Approximate values from a learned model:

When Fr2Sb3Te6 [P-62m, no. 189] is calculated with ML-r2SCAN+rVV10, the bulk modulus B0 is 22 GPa. When NiPt2In6 [F-43m] is calculated with ML-DFT (r2SCAN), the bulk modulus B0 is 100 GPa. We ran ML-DFT (r2SCAN) on Ag4ZrSeN2 [Fmmm] and found that its bulk modulus B0 is 94 GPa. When CaLaMg3Pt4 [R3, no. 146] is calculated with ML-DFT (r2SCAN), the bulk modulus B0 is 88 GPa. We ran ML-DFT (r2SCAN) on Th3Ti15GaGe7 [P4/mmm] and found that its bulk modulus B0 is 116 GPa. We ran ML-DFT (r2SCAN) on Pd2IrAg [P63/mmc, no. 194] and found that its bulk modulus B0 is 194 GPa. We ran ML-DFT (r2SCAN) on Sr2IrGa4Ge3 [C2/m, no. 12] and found that its bulk modulus B0 is 70 GPa. We ran ML-DFT (r2SCAN) on Ba3Sc2F12 [P4/mbm, no. 127] and found that its bulk modulus B0 is 66 GPa. We ran ML-r2SCAN+rVV10 on Tb6NiBr10 [P-1, no. 2] and found that its bulk modulus B0 is 24 GPa. When MgTiMoO6 [P42nm, no. 102] is calculated with ML-DFT (r2SCAN), the bulk modulus B0 is 187 GPa. When Sc4Ni2SbO10 [Fd-3, no. 203] is calculated with ML-r2SCAN+U, the bulk modulus B0 is 178 GPa. When ScNb3Fe8C8 [Cm, no. 8] is calculated with ML-r2SCAN+rVV10, the bulk modulus B0 is 194 GPa.